Estimates from a network trained on simulations for possibly hypothetical materials

crystal; method; Φ(film) − Φ(substrate) [eV]
Cu (111) (Fm-3m)/TaO2 (100) (P4_2/mnm) junction; ML-r²SCAN+rVV10; 0.4